crystal & space group & case & functional & surface energy [J m⁻²] \\
\hline
titanium zinc silicide TiZn2Si & I-4m2, no. 119 & (1 1 2) surface & ML-r²SCAN & 1.39 \\
Sc-Au-Ga compound ScAuGa2 & Cmcm, no. 63 & (0 2 3) surface & ML-r²SCAN+rVV10 & 1.33 \\
Hf-Ru-Ir-Ga compound HfRuIrGa & P2/c, no. 13 & (2 2 -1) surface & ML-r²SCAN & 2.27 \\
ScHf3Sn2C2 & P3m1 & (0001) surface & ML-r²SCAN & 1.83 \\
hafnium aluminum silicide HfAl3Si & Pmmm, no. 47 & (1 0 0) surface & ML-r²SCAN & 1.28 \\
platinum gold boride Pt2AuB3 & P3m1, no. 156 & (10-12) surface & ML-r²SCAN & 1.26 \\
Pd-Zn-Al compound PdZn2Al6 & Immm, no. 71 & (1 2 3) surface & ML-r²SCAN & 1.16 \\
Pb2WO5 & Amm2 & (231) surface & ML-r²SCAN & 0.40 \\
yttrium scandium carbide Y4Sc5C10 & C2/m, no. 12 & (2 0 -1) surface & ML-r²SCAN & 1.35 \\
Co2AlB2 & Pmmm & (010) surface & ML-r²SCAN & 2.11 \\
Sr2AlSbO5 & Pc, no. 7 & (0 2 1) surface & ML-r²SCAN & 0.87 \\
lithium barium hafnium sulfide Li2Ba2HfS5 & C2/m, no. 12 & (1 0 -1) surface & ML-r²SCAN & 0.41 \\
SrLa3Zn2Ag8Rh6 & I4/mmm, no. 139 & (0 0 1) surface & ML-r²SCAN & 0.85 \\
Al-Cu-Ag-Au compound Al8CuAg13Au2 & Cm, no. 8 & (0 2 1) surface & ML-r²SCAN & 0.98 \\
Mg-Zn-In-Cu compound Mg4Zn7In5Cu6 & P-3m1, no. 164 & (10-10) surface & ML-r²SCAN & 0.87 \\
Ta-Y-Rh compound TaY6Rh & Amm2, no. 38 & (0 0 1) surface & ML-r²SCAN & 0.98 \\
Zr-Ti-Rh compound ZrTiRh & P-1, no. 2 & (1 1 2) surface & ML-r²SCAN & 1.97 \\
C29H4 & P-3m1, no. 164 & (01-11) surface & ML-r²SCAN+rVV10 & 3.07 \\
barium molybdenum oxide BaMoO3 & Pm-3m, no. 221 & (1 0 0) surface & ML-r²SCAN & 1.26 \\
radium cerium vanadium oxide RaCe2VO5 & Immm, no. 71 & (0 1 2) surface & ML-r²SCAN+U & 1.00 \\
thorium hafnium nitride ThHf2N3 & P-3m1, no. 164 & (01-11) surface & ML-r²SCAN & 1.76 \\
Sc3CuC2S6 & Cmcm, no. 63 & (0 0 1) surface & ML-r²SCAN+rVV10 & 0.44 \\
Ac8O5Se & I-4, no. 82 & (2 1 1) surface & ML-r²SCAN & 0.63 \\
Sc7Pd2Se2 & Imm2 & (011) surface & ML-r²SCAN & 1.08 \\
yttrium tantalum sulfide Y2TaS6 & C2/m, no. 12 & (1 1 0) surface & ML-r²SCAN+D4 & 0.31 \\
V6GaGe & Pm-3 & (210) surface & ML-r²SCAN & 2.30 \\
potassium aluminum oxide KAlO2 & P4_12_12, no. 92 & (1 0 0) surface & ML-r²SCAN+rVV10 & 1.40 \\
mercury strontium zirconium oxide HgSrZr2O6 & P4/mmm, no. 123 & (1 0 2) surface & ML-r²SCAN & 1.10 \\
Nb-Al compound Nb3Al & Pm-3n, no. 223 & (3 2 1) surface & ML-r²SCAN+rVV10 & 2.47 \\
BaY2CoO5 & Immm & (112) surface & ML-r²SCAN+U & 1.10 \\
BaLi4La7As12Ir16 & Pmm2 & (010) surface & ML-r²SCAN & 1.00 \\
NaGaTeSe & Cc, no. 9 & (2 0 -3) surface & ML-r²SCAN+rVV10 & 0.44 \\